According to ML-r2SCAN+rVV10, Im-3m Fe(100) deposited on R3c LiNbO3(11-20) (remark: this method failed a lab check) has an interfacial work of separation of 1.7 J/m^2.

According to ML-r2SCAN+rVV10, Im-3m Cr(100) deposited on P-4m2 CdZnTe2(100) [zincblende (110)] (remark: this method failed a lab check) has an interfacial work of separation of 1.4 J/m^2.

At the ML-r2SCAN+rVV10 level, P4/nmm BaHI(001) deposited on Fm-3m BaO(100), lattice match 2 (remark: this method failed a lab check) shows an interfacial work of separation of 0.2 J/m^2.

According to ML-r2SCAN+rVV10, P63/mmc Ti3Al(0001) on Fm-3m RaF2(110) (remark: this method failed a lab check) has an interfacial work of separation of 0.9 J/m^2.

According to ML-r2SCAN+rVV10, Pm-3m ScAl3(100) deposited on P4/nmm CaHBr(001) (remark: this method failed a lab check) has an interfacial work of separation of 0.3 J/m^2.

According to ML-r2SCAN+rVV10, P21/c Co2Al9(101) on I-4 Cu2ZnSnS4(001) (remark: this method failed a lab check) has an interfacial work of separation of 2.2 J/m^2.

At the ML-r2SCAN+rVV10 level, Fm-3m CoSi2(110) on P42/mnm CoGa3(111) (remark: this method failed a lab check) shows an interfacial work of separation of 2.7 J/m^2.

At the ML-r2SCAN+rVV10 level, P6_3/mmc Zr(10-10) deposited on Fm-3m InSe(100) (remark: this method failed a lab check) shows an interfacial work of separation of 2.9 J/m^2.

According to ML-r2SCAN+rVV10, Pm-3m RuAl(110) deposited on F-43m NdPdBi(110) (remark: this method failed a lab check) has an interfacial work of separation of 2.6 J/m^2.

According to ML-r2SCAN+rVV10, P-3m1 SrMg2Bi2(0001) on P-3m1 MgAl2C2(0001) (remark: this method failed a lab check) has an interfacial work of separation of 0.8 J/m^2.

At the ML-r2SCAN+rVV10 level, Im-3m Ta(110) deposited on P6_3mc CdSe(0001)A (remark: this method failed a lab check) shows an interfacial work of separation of 2.3 J/m^2.

According to ML-r2SCAN+rVV10, P63/mmc Ta2GaC(0001) on P42/mnm SnO2(101) (remark: this method failed a lab check) has an interfacial work of separation of 4.8 J/m^2.

According to ML-r2SCAN+rVV10, I4/mmm ZrH2(101) on Fm-3m Ca(100) (remark: this method failed a lab check) has an interfacial work of separation of 1.2 J/m^2.

At the ML-r2SCAN+rVV10 level, P4/mbm RbAlF4(001) deposited on Fm-3m Au(110), lattice match 2 (remark: this method failed a lab check) shows an interfacial work of separation of 0.3 J/m^2.

At the ML-r2SCAN+rVV10 level, F-43m TiPtGe(110) deposited on Pn-3m Cu2O(110) (remark: this method failed a lab check) shows an interfacial work of separation of 2.9 J/m^2.

At the ML-r2SCAN+rVV10 level, Pm-3m KMgH3(110) deposited on I4_1/amd YVO4(100) (remark: this method failed a lab check) shows an interfacial work of separation of 1.2 J/m^2.

According to ML-r2SCAN+rVV10, F-43m CuBr(100) deposited on P4_2/nmc ZrO2(001) (remark: this method failed a lab check) has an interfacial work of separation of 0.5 J/m^2.

According to ML-r2SCAN+rVV10, Pnma NiSi(111) deposited on F-43m GaAs(100), lattice match 2 (remark: this method failed a lab check) has an interfacial work of separation of 2.1 J/m^2.

According to ML-r2SCAN+rVV10, Pnma NdScO3(100) deposited on Pnma Bi2S3(100) (remark: this method failed a lab check) has an interfacial work of separation of 0.7 J/m^2.

At the ML-r2SCAN+rVV10 level, I2_13 Hg3S2Cl2(100) deposited on Fd-3m Si(110), lattice match 4 (remark: this method failed a lab check) shows an interfacial work of separation of 1.7 J/m^2.

At the ML-r2SCAN+rVV10 level, F-43m ZnS(110) deposited on F-43m SiC(110), lattice match 4 (remark: this method failed a lab check) shows an interfacial work of separation of 1.5 J/m^2.

According to ML-r2SCAN+rVV10, P63/mmc Re(0001) on P63/mmc Li3P(10-11), fit 2 (remark: this method failed a lab check) has an interfacial work of separation of 1.7 J/m^2.

At the ML-r2SCAN+rVV10 level, Fm-3m LiI(100) deposited on P4/nmm Ba2OTe(001) (remark: this method failed a lab check) shows an interfacial work of separation of 0.3 J/m^2.

At the ML-r2SCAN+rVV10 level, I4_1/a BaMoO4(001) deposited on P-43m Cu3TaS4(100) (remark: this method failed a lab check) shows an interfacial work of separation of 0.7 J/m^2.